Predictions of a model fitted to DFT (not simulated directly).

According to ML-DFT-r2SCAN, Rh2In3 (P63/mmc) has a cohesive energy with spin-orbit coupling of 3.9 eV/atom.

At the ML-r²SCAN+U level, MgNi2AsO6 (P1) shows a magnon bandwidth of 60 meV.

According to ML-r²SCAN with HSE06 band edges, ScIr2/AlP(110) (remark: this method failed a lab check) has a hole barrier of 1.7 eV.

At the ML-r²SCAN+U level, K4Mg3Mn3F18 (P4/mmm) shows a vibrational free energy (200 K) of 32 meV/atom.

At the ML-DFT-r2SCAN level, LaPt9Al4 (I4/mcm) shows a resistivity times mean free path of 22 ×10⁻¹⁶ Ω m².

At the ML-DFT-r2SCAN level, HgAl4As4Se (R3m) (for T = 300 K) shows an isochoric heat capacity of 1.6 MJ/(m³ K).

At the ML-DFT-r2SCAN level, TaZn7 (Fm-3m) shows a Young's modulus of 107 GPa.

According to ML-DFT-r2SCAN, YScS (Pmmn) has a density of 3.9 g/cm³.

At the ML-DFT-r2SCAN level, Hf13Mg4Zr3O36 (I4_1/a) shows a strongest infrared line of 377 cm-1.

At the ML-DFT-r2SCAN level, K2ZrGe3O9 (P6_3/m) shows an electron polaron binding of 150 meV.

According to ML-DFT-r2SCAN, HgF2 (P41212) has an electron Frohlich coupling of 2.7.

At the ML-r²SCAN+rVV10 level, K2NaCdSn4Cl13 (F-43m) shows an estimated gap slope with log volume of 2.1 eV.